These calculated values have been blurred a little, so none is exact

approximate DFT-HSE06 run on gallium nitride (GaN), nearest-neighbor Fe(Ga)–In(Ga) pair finished: pair binding energy (neutral pair from neutral constituents, isolated defects minus complex) = -0.19 eV
approximate DFT-HSE06 run on α-quartz SiO2 [P3221], Hf on Si's site next to Zr on Si's site finished: trap level E_t − E_v (0/+) = 0.14 eV
approximate DFT-HSE06 run on HfZrO4 [Pc], F on O's site next to a vacancy of O, an ordered alloy finished: pair binding energy (F(O)• + V(O)• -> (F(O)–V(O))••, isolated defects minus complex) = 0.03 eV
approximate DFT-r2SCAN run on ordered zinc-blende In0.5Ga0.5As, migration of the Ru interstitial, charge state +1, unpaired electrons: 1 (remark: The search reached its limit of time before it had tried every likely hop, so a lower path is likelier than usual) finished: E_mig within the (0 0 1) plane = 0.68 eV
approximate DFT-HSE06 run on germanium (Ge), nearest-neighbor S(Ge)–Sb(Ge) pair finished: pair binding energy (S(Ge)× + Sb(Ge)• -> (S(Ge)–Sb(Ge))•, isolated defects minus complex) = 0.64 eV
approximate DFT-HSE06 run on monoclinic hafnium oxide [P21/c, #14], nearest-neighbor Lu(Hf)–N(O) pair finished: pair binding energy (neutral pair from neutral constituents, isolated defects minus complex) = 1.72 eV
approximate DFT-HSE06 run on 4H-silicon carbide, Si-site vanadium neighboring H at an interstitial site finished: pair binding energy (vanadium(Si)′ + H(i)• -> (vanadium(Si)–H(i))×, isolated defects minus complex) = 1.51 eV
approximate DFT-HSE06 run on baddeleyite (zirconia), nearest-neighbor C(O)–Si(Zr) pair (remark: the host may rearrange around C_O–Si_Zr(+6); C_O–Si_Zr(+6) may not be converged; C_O(+6) may not be converged) finished: pair binding energy (C(O)•••••• + Si(Zr)× -> (C(O)–Si(Zr))••••••, isolated defects minus complex) = 2.05 eV
approximate DFT-HSE06 run on aluminum nitride (AlN), nearest-neighbor Ca(Al)–V(Al) pair (remark: the host may rearrange around Ca_Al–v_Al(0); Ca_Al–v_Al can rearrange into a lower defect; v_Al can rearrange into a lower defect) finished: pair binding energy (Ca(Al)× + V(Al)× -> (Ca(Al)–V(Al))×, isolated defects minus complex) = 1.08 eV
approximate DFT-HSE06 run on zinc oxide (ZnO), nearest-neighbor N(O)–Na(Zn) pair (remark: a level of Na_Zn may be missing) finished: pair binding energy (neutral pair from neutral constituents, isolated defects minus complex) = 0.7 eV
approximate DFT-HSE06 run on ordered zinc-blende Si0.5Ge0.5, migration of the Ru interstitial, charge state 0, unpaired electrons: 2 (remark: The search reached its limit of time before it had tried every likely hop, so a lower path is likelier than usual) finished: ΔE_m for 3D migration = 1.34 eV
approximate DFT-HSE06 run on silicon (Si), nearest-neighbor N(Si)–Zn(Si) pair finished: pair binding energy (neutral pair from neutral constituents, isolated defects minus complex) = 2.45 eV
approximate DFT-HSE06 run on zinc-blende boron nitride, nearest-neighbor C(B)–S(N) pair (remark: C_B–S_N can rearrange into a lower defect) finished: trap level E_t − E_v (+/2+) = 3.98 eV
approximate DFT-HSE06 run on α-Al2O3 [R-3c], Hf on Al's site next to interstitial O (remark: the host may rearrange around Hf_Al–O_i(-2)) finished: trap level E_t − E_v (2-/-) = 7.66 eV
approximate DFT-HSE06 run on β-Ga2O3 [C2/m], Hf on Ga's site next to interstitial O finished: trap level E_t − E_v (+/2+) = 1.09 eV
approximate DFT-HSE06 run on IGZO (InGaZnO4) [P2/m, #10], nearest-neighbor Ga(Zn)–Si(Ga) pair, ordered alloy phase finished: pair binding energy (Fermi energy at the valence band edge, isolated defects minus complex) = -0.36 eV
approximate DFT-r2SCAN run on tetragonal strontium titanate, migration of the Ga interstitial, charge state +3 finished: ΔE_m for 3D migration = 0.03 eV
approximate DFT-HSE06 run on aluminum arsenide (AlAs), nearest-neighbor O(As)–V(Al) pair finished: trap level E_t − E_v (0/+) = 0.41 eV
approximate DFT-HSE06 run on C [Fd-3m], P on C's site next to interstitial H finished: pair binding energy (P(C)• + H(i)× -> (P(C)–H(i))•, isolated defects minus complex) = -0.4 eV
approximate DFT-r2SCAN run on zinc-blende boron arsenide, migration of the W interstitial, charge state 0 (remark: In r2SCAN the search met a form with two or more host atoms on other elements' sites, 2.8 eV under the path's top) finished: ΔE_m for 3D migration = 3.32 eV
approximate DFT-HSE06 run on molybdenite (molybdenum disulfide) [P63/mmc, #194], nearest-neighbor P(S)–Ta(Mo) pair finished: trap level E_t − E_v (-/0) = 0.52 eV
approximate DFT-HSE06 run on hafnon (hafnium silicate), La(Hf) finished: trap level E_t − E_v (-/0) = 0.42 eV
approximate DFT-HSE06 run on calcium fluoride (CaF2) [Fm-3m, #225], nearest-neighbor O(F)–O(F) pair (remark: the host may rearrange around O_F(+1)) finished: pair binding energy (O(F)× + O(F)• -> (O(F)–O(F))•, isolated defects minus complex) = 3.68 eV
approximate DFT-HSE06 run on MgO [Fm-3m], Li on Mg's site next to N on O's site finished: pair binding energy (Li(Mg)′ + N(O)• -> (Li(Mg)–N(O))×, isolated defects minus complex) = 0.89 eV